A fitted model's guesses (not simulated directly).

Compound & Symmetry & Method & Cohesive energy [eV/atom] \\
\hline
AuNb & P4/nmm & ML-DFT (r2SCAN) & 5.1 \\
Zr4Al11Ga & Pmmm & ML-DFT (r2SCAN) & 4.6 \\
CrIn$_2$Pd$_9$ & P4/mmm & ML-DFT (r2SCAN) & 4.1 \\
CaCuPtSi & R3m & ML-DFT (r2SCAN) & 4.8 \\
Ag$_2$NiO$_4$PdSe$_4$ & Cm & ML-DFT (r2SCAN) & 3.5 \\
CoPSr & P4/nmm & ML-r2SCAN+rVV10 & 4.3 \\
Cr$_3$Hf$_2$S & I4mm & ML-DFT (r2SCAN) & 4.8 \\
InIrNb$_6$ & Pm$\bar{3}$ & ML-DFT (r2SCAN) & 6.3 \\
MgTl5Ti & P4/mmm & ML-DFT (r2SCAN) & 2.4 \\
La$_2$Ru & P$\bar{3}$m1 & ML-r2SCAN+rVV10 & 5.3 \\
Mg$_2$Pt$_4$Rh$_3$ & C2/m & ML-DFT (r2SCAN) & 5.2 \\
BAg15 & Pmmm & ML-DFT (r2SCAN) & 3.0 \\